Properties predicted by machine learning for real and hypothetical materials

BaRhPdSb2 [P4/nmm] / ML-r2SCAN meta-GGA / dielectric loss factor ε″ at 633 nm wavelength 9
KCsSb [#194] / ML-r²SCAN+rVV10 / m_dh* 3.5 m0